# Predictions of a model fitted to DFT for possibly hypothetical materials (not calculations)

Calculations on CrCeOSe₂ (C2/m) with ML-DFT (r2SCAN) yield a transverse sound speed of 2.76 km/s. Calculations on C₂H₆O₆Se₂Zn (Cc) with ML-r2SCAN+rVV10 yield a transverse sound speed of 1.90 km/s. With ML-DFT (r2SCAN), we obtain for the calcium zinc tungsten oxide Ca₂ZnWO₆ (C2/c) a transverse sound speed of 3.14 km/s. Calculations on C2H20CuAg2N6O22P6 (P-1) with ML-r2SCAN+rVV10 yield a transverse sound speed of 2.18 km/s.